Estimated by a model fitted to DFT

Task: estimate the ML-HSE06 result for C on O's site next to interstitial F in β-Ga2O3 (C2/m).
Answer: complex binding energy (energy released on pairing) for Fermi level at the host's own trapped hole's level 0.97 eV

Task: estimate the surrogate HSE06 result for a Sn-for-Hf substitution neighboring a C interstitial in monoclinic hafnium dioxide (P2_1/c).
Answer: complex binding energy (energy released on pairing) for Sn_Hf^× + C_i^× → (Sn_Hf–C_i)^× 0.42 eV